# Values estimated by a neural network for real and hypothetical materials (not first-principles results)

ML-HSE06 run on As3 B1 N6 (space group P2_1/c) finished: predicted E_g = 3.72 eV
ML-HSE06 run on Co1 Cr2 S2 Se2 (space group F-43m) finished: predicted E_g = 1.44 eV
ML-HSE06 run on In2 Ir1 La3 (space group Cmmm) finished: predicted E_g = 0.00 eV
ML-HSE06 run on ordered K2Mg0.5Cd2.5TeS3 (space group P2_1) finished: predicted E_g = 2.61 eV
ML-DD-RSH-CAM with spin-orbit coupling run on B3 Li3 Mg8 O16 Zn2 (space group P-4) finished: predicted E_g = 7.65 eV
ML-HSE06 run on Al2GeSe2 (space group P3m1) finished: predicted E_g = 1.30 eV
ML-GW (G0W0@r²SCAN) run on MgBe2S3 (space group R3m) finished: predicted E_g = 4.54 eV
ML-HSE06 run on Ag1 Ba1 P1 (space group I4_1md) finished: predicted E_g = 0.77 eV
ML-HSE06 run on Sc1 Te1 (space group P6_3/mmc) finished: predicted E_g = 0.00 eV
ML-GW (G0W0@r²SCAN) run on Si9As9Ir3CSe2 (space group C2/c) finished: predicted E_g = 1.31 eV
ML-HSE06 run on BaTiAs2 (space group Cmcm) finished: predicted E_g = 0.00 eV
ML-HSE06 run on LiAg3Al4Te8 (space group P-4) finished: predicted E_g = 2.41 eV
ML-HSE06 run on F3 O1 (space group Pnma) finished: predicted E_g = 4.37 eV
ML-DD-r²SCANH with spin-orbit coupling run on ordered TlGa0.5Al0.5S2 (space group I-42m) finished: predicted E_g = 1.75 eV
ML-HSE06 run on CdGa4ON4 (space group Imm2) finished: predicted E_g = 2.09 eV
ML-HSE06 run on CaNiB (space group F-43m) finished: predicted E_g = 0.00 eV
ML-HSE06 run on Hf2 N3 Ta1 (space group P-3m1) finished: predicted E_g = 0.00 eV
ML-HSE06 run on Ba2 Pa1 Rb3 S6 (space group C2/m) finished: predicted E_g = 3.41 eV
ML-HSE06 run on Ba1 Cl8 Eu1 In1 Y1 (space group P-31c) finished: predicted E_g = 3.23 eV
ML-HSE06 run on F2 O1 Si1 (space group Pbcm) finished: predicted E_g = 8.60 eV
ML-HSE06 run on Hf3 Lu4 S12 (space group C2/m) finished: predicted E_g = 2.33 eV
ML-HSEsol run on Ba1 Mn1 S5 Y2 (space group P3) finished: predicted E_g = 2.49 eV
ML-HSE06 run on Cl11 Hg1 Pt1 Rb5 (space group R-3) finished: predicted E_g = 3.31 eV
ML-GW (G0W0@r²SCAN) run on Zn3Al3N5 (space group R3m) finished: predicted E_g = 2.42 eV